Learned estimates of DFT results for known or invented materials (not calculations):

crystal	space group	theory	energy of formation [eV per atom]
SrCa3Hg2Te6	Cc, No. 9	ML-r2SCAN meta-GGA	-1.30
Zn4CuNiW2	R3m, No. 160	ML-r2SCAN meta-GGA	0.03
InHoSiO4Te	Pbcm, No. 57	ML-r2SCAN meta-GGA	-2.61
Th2VNbN6	P21/c, No. 14	ML-r2SCAN meta-GGA	-1.51
YBiAl2O6	Pmc21	ML-r2SCAN meta-GGA	-2.96
Sr2Mg8Zr12Zn15Ga3	Pmm2	ML-r2SCAN meta-GGA	-0.30
Y6Ge2B3Mo6Pd4	C2/m, No. 12	ML-r2SCAN meta-GGA	-0.53
CaAg6Ge2	P4/mmm, No. 123	ML-r2SCAN+rVV10	-0.15
RbK2CaBr5	I4/mcm, No. 140	ML-r2SCAN+rVV10	-2.07
Sr12Mg5As4S2N5	P21/c, No. 14	ML-r2SCAN+rVV10	-1.22
LaPd4Zn2Al	R-3m, No. 166	ML-r2SCAN meta-GGA	-0.71
MgNbZn2Ge2	R3m	ML-r2SCAN meta-GGA	-0.12